Neural-network predictions:

[ML-r2SCAN+U shifted to the HSE06 gap] Nb3Co3Sb2O16 in P1: linear absorption coefficient (direct transitions, 589 nm) = 0.0 per μm
[ML-r2SCAN shifted to the HSE06 gap] VCuRb2O3S in P4/nmm: linear absorption coefficient (direct transitions, 589 nm) = 0.0 per μm
[ML-r2SCAN+rVV10 shifted to the HSE06 gap] C5H12CuIAs2S in P-1: linear absorption coefficient (direct transitions, 589 nm) = 0.0 per μm
[ML-r2SCAN+rVV10 shifted to the HSE06 gap] K12Zn3Te8P6Pt4 in P1: linear absorption coefficient (direct transitions, 589 nm) = 10.7 per μm
[ML-r2SCAN+rVV10 shifted to the HSE06 gap] ScOCl in Pmmn: linear absorption coefficient (direct transitions, 589 nm) = 0.0 per μm
[ML-r2SCAN+rVV10 shifted to the HSE06 gap] C14H10CuN6O4 in Cc: linear absorption coefficient (direct transitions, 589 nm) = 0.0 per μm
[ML-r2SCAN+U shifted to the HSE06 gap] Ba2Ni11O13 in Immm: linear absorption coefficient (direct transitions, 589 nm) = 0.0 per μm
[ML-r2SCAN+rVV10 shifted to the HSE06 gap] LaCs2RbCl6 in R3: linear absorption coefficient (direct transitions, 589 nm) = 0.0 per μm
[ML-r2SCAN shifted to the HSE06 gap] UBa2TeO8 in P21/c: linear absorption coefficient (direct transitions, 589 nm) = 0.0 per μm
[ML-r2SCAN shifted to the HSE06 gap] Sn3Tl6Sc2Se3S4 in R-3: linear absorption coefficient (direct transitions, 589 nm) = 21.2 per μm
[ML-r2SCAN+rVV10 shifted to the HSE06 gap] ReK2Br5Cl in C2: linear absorption coefficient (direct transitions, 589 nm) = 0.0 per μm
[ML-r2SCAN shifted to the HSE06 gap] Ag2C2O11Se2 in P21: linear absorption coefficient (direct transitions, 589 nm) = 0.0 per μm
[ML-r2SCAN+U shifted to the HSE06 gap] CaNiTe2O8 in R-3: linear absorption coefficient (direct transitions, 589 nm) = 0.0 per μm
[ML-r2SCAN+U shifted to the HSE06 gap] VBaKF6 in P3m1: linear absorption coefficient (direct transitions, 589 nm) = 0.0 per μm
[ML-r2SCAN+rVV10 shifted to the HSE06 gap] ZrInK2Cl6 in C2/m: linear absorption coefficient (direct transitions, 589 nm) = 0.2 per μm
[ML-r2SCAN shifted to the HSE06 gap] V2Mo2MgS8 in Imm2: linear absorption coefficient (direct transitions, 589 nm) = 17.8 per μm
[ML-r2SCAN shifted to the HSE06 gap] Ti2Bi2O5Se2 in I4/mmm: linear absorption coefficient (direct transitions, 589 nm) = 3.0 per μm
[ML-r2SCAN+rVV10 shifted to the HSE06 gap] Ba4TeSe2S in Cmcm: linear absorption coefficient (direct transitions, 589 nm) = 0.0 per μm
[ML-r2SCAN+rVV10 shifted to the HSE06 gap] Zn7SiTe7Se16 in P-3: linear absorption coefficient (direct transitions, 589 nm) = 8.1 per μm
[ML-r2SCAN shifted to the HSE06 gap] Be3MgCs4H12N8 in P-1: linear absorption coefficient (direct transitions, 589 nm) = 0.0 per μm
[ML-r2SCAN+U shifted to the HSE06 gap] Mn3MgY4O12 in C2: linear absorption coefficient (direct transitions, 589 nm) = 8.6 per μm
[ML-r2SCAN+rVV10 shifted to the HSE06 gap] Rb9Tl2Si3HgTe10 in R-3m: linear absorption coefficient (direct transitions, 589 nm) = 2.6 per μm
[ML-r2SCAN shifted to the HSE06 gap] Ga6GeIO13F3 in Cm: linear absorption coefficient (direct transitions, 589 nm) = 0.0 per μm
[ML-r2SCAN+U shifted to the HSE06 gap] VSnCrO6 in P42nm: linear absorption coefficient (direct transitions, 589 nm) = 3.5 per μm